Note: every value here is a machine-learned estimate of the named method's result; none was calculated or measured. Some random noise has been added.

For an interstitial tantalum atom at the interface between Pt2Si (ThH2 type) and Si(110) (remark: an idealized interface), we find the ML-predicted DFT (r2SCAN) segregation energy (minimum dopant energy over interface sites minus its energy within the semiconductor) to be about -1.90 eV.
Density functional theory with ML-predicted DFT (r2SCAN) puts the bulk-to-interface transfer energy (dopant energy at the best interface site minus that in the semiconductor) for an extra titanium atom between lattice sites at the interface of SiGe(001) with an overlayer of Li (remark: an idealized interface) at -0.3 eV.
In ML-predicted DFT (r2SCAN), the interface segregation energy (referenced to the dopant inside the semiconductor, negative if the best interface site attracts it) associated with the Nb_i defect at the plane of contact between NbGa3 and SiGe(001) (remark: an idealized interface) is -1.6 eV.
Method: ML-predicted DFT (r2SCAN); property: minimum segregation energy (interface minus semiconductor interior, at the most favourable site); structure: one fluorine atom in an interstitial position in the interfacial region of alpha-FeSi2 (tetragonal)/Ge(001) (remark: an idealized interface); value: about -1.6 eV.
Using ML-predicted DFT (r2SCAN), we find that the solute segregation energy (energy with the dopant at its preferred interface site less that with it in the semiconductor) for the Li/Ge(001) heterointerface hosting an extra zinc atom between lattice sites (remark: an idealized interface) is about -2.1 eV.
What does ML-predicted DFT (r2SCAN) give for the minimum segregation energy (interface minus semiconductor interior, at the most favourable site) of a single carbon interstitial at the junction of Yb3Ge5 and Si(111) (remark: an idealized interface)? -1.7 eV.
The value we adopt for the ML-predicted DFT (r2SCAN) segregation energy (dopant energy at the best interface site minus that inside the semiconductor) of gallium on the Si sublattice at the interface of a-Zr0.9Y0.1O1.95 on Si(001) (remark: an idealized interface; a learned potential made the glass) is -0.05 eV.
If you need the best-site segregation energy (interface minus semiconductor interior) for the LaGe/Ge(110) heterointerface hosting a single gold interstitial (remark: an idealized interface), ML-predicted DFT (r2SCAN) gives -2.6 eV.
As for germanium substituting for Si at the junction of a-HfSiO4 and Si(001) (remark: an idealized interface; a learned potential made the glass), the segregation energy (best interface site versus semiconductor bulk, negative values favour pile-up) with ML-predicted DFT (r2SCAN) comes out at 0.02 eV.
